# Output of a DFT surrogate for known or invented materials (not first-principles results)

Task: estimate the ML-r2SCAN+rVV10 result for the Ca-terminated CaTiO3 (010)–Ni (111) interface.
Answer: interfacial distance 2.25 angstrom